{"compound": "Fe8Sr11BaO24", "space_group": "#141", "method": "ML-r2SCAN+U and HSE06", "high-frequency dielectric constant ε∞": 4.10}
{"compound": "HfSc2B6", "space_group": "#141", "method": "ML-r2SCAN, quasi-harmonic to first order", "αV/3 at room temperature (r2SCAN) [ppm/K]": 5.9}